Estimates, from a fitted model

Columns: ML-estimated band gap [eV]; ML-estimated thermal conductivity [W/(m K)]; ML-estimated bulk modulus B [GPa]; ML-estimated atomic volume [Å³]; ML-estimated Young's modulus [GPa]
InGe0.03P0.97 1.38 28.2 69 25 83
Dy0.7Lu0.3VO4 3.63 6.5 140 13.3 139
CsLaS3Zn 3.54 0.92 27 29 40.5
Cs2K4CoSb3 0.65 0.69 16 39 18.8
KBi(SO4)2 4.07 1.50 39 13.8 57
In0.6Ga0.4P 1.84 14.1 76 23 101
As0.3P0.7 0.18 13.7 29 20 55
KAsS2 2.23 1.51 15 28 20.4
SrSi2N2O2 5.32 4.62 110 12.6 164
Fe0.6Er1.4O3 2.66 4.58 160 13.1 181
NiGeH2O4 4.07 4.49 90 9.2 126
Al4TeC2S 2.17 12.4 110 16.9 147
AgAl5S8 3.33 2.33 52 21 62
K2Ag2SiS4 (C2/c) 3.05 0.57 27 24 31.2
Zn0.38Cd0.62S 2.77 5.4 66 23 61
PSe7AuF6 (P212121, no. 19) 1.91 0.83 14 22 16.5
Cu2Sn0.6Ge0.4S3 1.25 2.01 72 19.5 75
RbCo2BiO5 1.11 2.46 74 14.1 95
Ge0.04Te0.96 0.33 1.01 23 33 38.6
LuTl3Se3 1.16 0.56 28 29 37.0
HgGeO3 3.00 4.35 130 12.5 96
K2Zn0.9Cd0.1Se2 3.14 1.05 24 30 28.4
Se0.51Te0.49 0.98 1.76 19 29 38.2
Tl0.8In0.49Sn0.51Se2 1.35 0.435 24 29 33.7
RbZn4Ga5N12 2.58 8.6 140 12.5 187
YAl3Rh4O12 2.15 5.7 230 9.8 267
K3AsS2I2O14 3.93 0.93 31 15.7 40.3
Rb2HgSe2 2.63 0.69 18 36 21.6
CoCuSe2 0.29 5.5 78 18.1 72
Sr0.56Pb0.44Se 1.46 0.91 44 30 64
ScMo4S4Te4 0.38 2.55 73 21 95
Cd2SbI3O2 2.66 0.78 24 28 29.8